Surrogate-model predictions

With ML-predicted HSE06, we obtain for Ge on Al's site next to a vacancy of O in theta-Al2O3 (C2/m) an association energy ((Ge_Al-v_O)^{3+} formed from Ge_Al^{+} + v_O^{2+}, isolated defects minus complex) of -1.05 eV. Calculations on the calcium-fluorine pair (CaHf–FO) in o-HfO2 (Pca21) with estimated HSE06 (remark: shallow levels aren't counted) yield a (+/-) level relative to the valence band maximum of 0.99 eV. Calculations on the chlorine-hafnium pair (ClO–HfZr) in m-ZrO2 with ML-HSE06 (remark: shallow levels aren't counted) yield a (0/-) level relative to the valence band maximum of 5.03 eV. With surrogate HSE06, we obtain for the hydrogen-tantalum pair (HC–TaC) in β-SiC (remark: shallow levels aren't counted) a (2+/+) level relative to the valence band maximum of 0.3 eV. With ML-estimated HSE06, we obtain for interstitial tantalum diffusion in Si (singly negative) a migration barrier of 2.19 eV. With ML-HSE06, we obtain for the cadmium-zirconium pair (CdGa–ZrGa) in monoclinic ZnGaInO4 (P2/m) (long-range-ordered alloy) an association energy (neutral pair from neutral constituents, isolated defects minus complex) of 2.87 eV. Calculations on the sodium-oxygen pair (Na_i–O_i) in GaN with surrogate HSE06 (remark: shallow levels aren't counted) yield a (+/-) level relative to the valence band maximum of 2.17 eV.